Estimates, from a fitted model

# ML-estimated dielectric constant
ZrV$_2$SO$_9$ (Pbcm), 11.4
ZnSiSb2, 14.1
Ca$_2$MgTeO$_6$, 13.1
KAsH$_2$SO$_3$, 6.8
Sc$_{1.8}$Mn$_{0.2}$O$_3$, 15.4
Ca2FeO3, 13.5
Na2RhBr5, 6.7
YTiNbO$_6$, 25.2
YScWO5, 16.8
Ba$_4$YGa$_3$O$_{10}$, 14.5
BSbO$_4$, 7.4
KCrH$_3$, 7.6
Cr$_2$PClO$_4$, 7.7
GdAlWO$_6$ (P$\bar{3}$), 18.9
LiSi$_{0.25}$As$_3$C$_{1.75}$O$_{12}$ (R$\bar{3}$c), 6.4
Eu2Na6O18Sn3Zr3, 17.3